Learned estimates of DFT results for materials that may not exist (not calculations):

ML-r2SCAN meta-GGA predicts that Cd3Ga2Se3S6 in #5 (remark: without LO-TO splitting) has a maximum zone-center phonon frequency (no LO-TO splitting) of 387 cm^-1. ML-r²SCAN+rVV10 gives single-layer SnO/Al(100) an unrelaxed work of adhesion of 0.51 J/m^2. ML-r²SCAN+rVV10 gives RuSi(110) on InGaP2(112) [zincblende (110)], fit 3 (remark: this method failed a lab check) a work of separation of 1.95 J/m^2. ML-r2SCAN meta-GGA predicts that a Hf4C2O(101) slab in #12 has an E_vac − EF of 3.23 eV. ML-r2SCAN meta-GGA gives Fe3PbC2 in #194 a bulk elastic modulus of 128 GPa. ML-r2SCAN meta-GGA gives Y3Th3Ni2Ru in #115 an E_f of -0.26 eV per atom. ML-r2SCAN meta-GGA predicts that the Ag_B + B_Ag antisite pair in AgBTe2 in #161 (charge: 0) has an antisite pair formation energy (nearby sites) of 1.66 eV. ML-r2SCAN meta-GGA predicts that H in Ta at 450 K has a Gibbs energy of GB segregation of -0.63 eV. ML-r²SCAN+U and HSE06 gives ordered K0.25Rb0.75O in #87 a static dielectric constant ε0 of 8.3. ML-r2SCAN meta-GGA predicts that LiTlMg2O4 in Pmn21 has a high-frequency dielectric constant ε∞ (r2SCAN) of 3.75. ML-r²SCAN on a learned potential's paths gives Ga vacancy hopping in GaBi in #115 (path: the easiest) a migration energy ΔEm of 0.81 eV. ML-r²SCAN+rVV10 predicts that Ce as a dilute alloying solute in P in #166 has a ΔH_sol (elemental solute reference) of -0.86 eV. ML-r2SCAN meta-GGA gives a film of VPt on AlGaN2(0001) an interfacial energy γ of 1.16 J/m^2. ML-r2SCAN meta-GGA predicts that the a-SiO2/a-HfO2 interface with V–Y oxide interlayer (cation ratio 75:25) (remark: a learned potential made the glass; this method failed a lab check; the HfO2 is largely crystalline) has a Vth change of -0.224 V. ML-r2SCAN meta-GGA predicts that AlGa2SnRu2 in #166 has a predicted energy gap of 0.00 eV. ML-r²SCAN+rVV10 gives Si18H12Cl4 in #14 an E_f of -0.19 eV per atom. ML-r²SCAN with HSE06 band edges gives Zn_i in Zn3MoO6 in #3 (in the growth limit that most favours this defect) (remark: further charges may be stable) a midgap formation energy of -0.29 eV. ML-r2SCAN meta-GGA predicts that a neutral O vacancy in MgNiSnO4 in P1 (O-rich) has a ΔEf of 4.33 eV. ML-r²SCAN+rVV10 with HSE06 band edges gives single-layer SnSe/TiS2 (remark: this method failed a lab check) an electron Schottky barrier of 1.56 eV. ML-r²SCAN+rVV10 with HSE06 band edges gives a SnF4(001)/CuGaSe2(110) heterostructure a hole barrier from the film into the substrate of -5.15 eV. ML-HSE06 hybrid DFT gives amorphous As33Ge19Te48 (remark: a learned potential made the glass) a predicted electronic band gap ignoring tail states of 1.37 eV. ML-HSE06 hybrid DFT gives Ge on As's site in NaGeAsO5 in C2/c (remark: further charges may be stable) a trap level Et − Ev (-/0) of 0.96 eV. ML-HSE06 hybrid DFT gives an Ac2GaN3(021) slab in #36 (from the bulk band edges) an ionization potential (IP) of 2.85 eV. ML-r²SCAN+rVV10 gives HfW2(111) on Sr2PdO3(001) (remark: this method failed a lab check) a work of separation of 2.84 J/m^2.